Imm2 Cu2GeTe3 (010)/I4_1md NbAs (001) stack | ML-r²SCAN+rVV10 | contact potential 0.5 eV
P6_322 Ni3N (0001)/Pm-3m HfIr3 (111) stack | ML-r²SCAN+rVV10 | contact potential 0.4 eV
P6_3/mmc Cr2AlC (0001)/Pm-3m Ti3AlC (100) stack | ML-r²SCAN+rVV10 | contact potential 0.3 eV
Fm-3m Rh (111)/Pm-3m NbIr3 (100) stack | ML-r²SCAN+rVV10 | contact potential 0.2 eV
Im-3m Li(110) on I41md TaAs(101) | ML-r²SCAN+rVV10 | contact potential -1.6 eV
P-42_1c Pd4Se (001)/Im-3m W (110) stack | ML-r²SCAN+rVV10 | contact potential -0.2 eV
Fm-3m TiC (100)/Pnma NiSi (001) stack | ML-r²SCAN+rVV10 | contact potential 0.0 eV
I4/mmm Hf3Te2 (001)/I4/mmm VNi3 (112) stack | ML-r²SCAN+rVV10 | contact potential -1.0 eV
Pmmn Cu3Sn (001)/Fm-3m Pd (100) stack | ML-r²SCAN+rVV10 | contact potential -0.6 eV
I4/mcm Hf2Si(101) on P63/mmc La(0001) | ML-r²SCAN+rVV10 | contact potential 0.2 eV
Pm-3n Nb3Sn (111)/Fm-3m TaN (100) stack | ML-r²SCAN+rVV10 | contact potential 0.6 eV
P21/m MoTe2(001) on I4/mcm Co2B(110) | ML-r²SCAN+rVV10 | contact potential 0.0 eV
P4_132 Ta3Al2C (100)/Pm-3m ScPt3 (100) stack | ML-r²SCAN+rVV10 | contact potential -1.0 eV
I-43d Y2C3(100) on Pnma NiSi(001) | ML-r²SCAN+rVV10 | contact potential -1.6 eV
Fm-3m PtSn2 (110)/P6_3/mmc Ru (0001) stack, fit 4 | ML-r²SCAN+rVV10 | contact potential -0.7 eV
Pm-3m TmMg (100)/Fm-3m Ni (100) stack | ML-r²SCAN+rVV10 | contact potential -1.9 eV